Machine-learning estimates, not calculations

{"formula": "zinc-blende GaSb", "sg": "F-43m", "case": "Ti on Ga's site next to a vacancy of Ga", "xc": "ML-predicted DFT-HSE06", "association energy for Ti_{Ga}¹⁺ + V_{Ga}²⁻ → (Ti_{Ga}-V_{Ga})¹⁻ (> 0 is attractive) [eV]": 0.58}
{"formula": "cubic Y2O3", "sg": "Ia-3", "case": "Ag on Y's site next to interstitial C", "xc": "ML-DFT-HSE06", "association energy for Ag_{Y}⁰ + Cᵢ⁴⁺ → (Ag_{Y}-Cᵢ)⁴⁺ (> 0 is attractive) [eV]": 1.2}
{"formula": "2H-AlN", "case": "defect pair of Ca incorporated on the Al sublattice and an Al self-interstitial", "xc": "ML-predicted DFT-HSE06", "association energy for Ca_{Al}¹⁻ + Alᵢ¹⁻ → (Ca_{Al}-Alᵢ)²⁻ (> 0 is attractive) [eV]": 0.25}
{"formula": "rutile GeO₂", "sg": "P4₂/mnm", "case": "defect pair of Cd incorporated on the Ge sublattice and Y incorporated on the Ge sublattice", "xc": "ML-DFT-HSE06", "association energy for neutral pair from neutral constituents (> 0 is attractive) [eV]": 0.85}